Machine-learning estimates for materials that may not exist

ML-r2SCAN meta-GGA gives AlMn<sub>5</sub>Nb<sub>2</sub>B<sub>2</sub> (Pmm2) an enthalpy of formation of -0.30 eV/atom.

ML-r²SCAN+rVV10 predicts that amorphous Lu<sub>0.63</sub>Si<sub>0.27</sub>Ta<sub>0.1</sub>O<sub>0.904</sub>N<sub>0.554</sub> (remark: a learned potential made the glass) has a Young's modulus of 125 GPa.

ML-r²SCAN+U, with HSE06's ε∞ gives Cr<sub>2</sub>NiO<sub>4</sub> (Fd-3m) a static k value of 9.7.

ML-r2SCAN meta-GGA predicts that one palladium and one gold atom with their lattice sites swapped in Au<sub>6</sub>PdTi (C2/m) (charge: 0) has a site-exchange energy for two neighboring atoms of 0.05 eV.

ML-HSE06 hybrid DFT predicts that the point defect N<sub>S</sub> in CaS<sub>2</sub>C<sub>2</sub>N<sub>2</sub> (C2/c) (remark: further charges may be stable) has an acceptor level (0/−) above E<sub>v</sub> of 1.39 eV.

ML-r2SCAN meta-GGA gives the (221) surface plane of Y<sub>4</sub>PS<sub>3</sub> (Pm-3m) a surface energy γ of 1.00 J m-2.

ML-r2SCAN meta-GGA predicts that amorphous Ge49Se40S11 (remark: a learned potential made the glass) has a static relative permittivity ε<sub>r</sub> of 19.4.

ML-r²SCAN+rVV10 with HSE06 band edges predicts that Pd(001) on SrO(110) (rock salt structure) has an E<sub>c</sub> − E<sub>F</sub> at the interface of 2.32 eV.

ML-r²SCAN with HSE06's shift predicts that amorphous 69.5In<sub>2</sub>O<sub>3</sub>–30.5TiO<sub>2</sub> (mol%) (remark: a learned potential made the glass; this method failed a lab check) has a predicted E<sub>g</sub> (Tauc) of 2.74 eV.

ML-r²SCAN+rVV10 with HSE06 band edges gives SnTe (100) covered by NaF (100) a valence band offset E<sub>v</sub>(NaF) − E<sub>v</sub>(SnTe) of -4.80 eV.

ML-r2SCAN meta-GGA gives AlIrCoW (F-43m) a bulk modulus of 258 GPa.

ML-r²SCAN with HSE06 band edges gives B on La's site in La2MoO6 (P21/c) (in the growth that favours it most) (remark: further charges may be stable) a formation energy ΔE<sub>f</sub> with the Fermi level at the center of the bandgap of 1.75 eV.